Approximate values: calculated results with some random noise added.

Question: For a pair made of a boron-site vacancy and a substitutional oxygen impurity at the nitrogen site in cubic BN (F4̄3m, cubic), what is the E_bind for neutral pair from neutral constituents (positive = bound) in approximate HSE06 hybrid DFT? Answer: 5.82 eV.
In the approximate r2SCAN+rVV10 description of monolayer SnSe₂ in contact with Ca₂N (remark: the sheet didn't stay whole), the work of adhesion W_adh for rigid separation is about 2.5 J/m2.
Our approximate r2SCAN with HSE06 band edges estimate of the n-SBH for a film of CaGe on AlGaAs₂(001) (remark: this method failed its lab check) is 0.55 eV.
The predicted segregation energy relative to the bulk for the In-doped a-Ti₀.₅₀Si₀.₅₀/Si contact (sample 11, dopant on Si site 1 in plane 3, with 4 Si neighbors), using approximate HSE06 (VASP, unrelaxed, spin orbit: False), is about -0.82 eV.
The predicted ΔEm for 3D migration for Kᵢ migration in cubic MgO (Fm3̄m, cubic, rock-salt, charge state +1) (remark: The lowest form's or the saddle's largest moves, in the smaller cell and then in HSE06, add up to over 0.8 Å, so HSE06's value is less sure), using approximate r2SCAN meta-GGA, is about 1.07 eV.
The approximate r2SCAN (VASP, relaxed) prediction for the ΦBn shift of Sb substituting for Si on the film side of the a-Ti₀.₃₃(Si,Ge)0.67/Si₀.₅Ge₀.₅ contact (site 12, coordinated to 5 Ti, 1 Ge and 1 Si, sample 1) is 0.02 eV.
Note that the approximate HSE06 hybrid DFT (1+/2+) defect level below the bottom of the conduction band for a pair made of a hydrogen interstitial defect and a substitutional nitrogen impurity at the oxygen site in alpha-Al₂O₃ (R3̄c, rhombohedral) is about 7.24 eV.
